Estimates, from a fitted model

For each compound: ML-estimated band gap energy [electron-volts]; ML-estimated shear modulus G [GPa]
AsCs3O13Se3: 4.34 11.7
Ru2CrSn0.98Ge0.02: 0.14 111
KAsSn0.9Ge0.1: 0.70 15.8
AlRb6K3As4: 0.91 7.2
CsF6KSi: 9.64 8.5
Cu2O3C0.4N0.6: 2.25 25.7
ZnGdP7S6O10: 3.83 15.4
CoSiF6: 5.12 36.0
Eu3FeO6: 2.97 58
Aea2 Na2Zn3(TiS4)2: 2.04 17.2
CsPbI1.78Br1.22: 2.08 7.0
Sn3Rb4B6O17: 4.45 37.9
Ho0.94Gd0.06FeO3: 2.10 86
Nd3W(BrS2)3: 2.07 23.3
CsYS2: 3.89 27.7
Ba2Sb6Te2O21: 3.53 43.2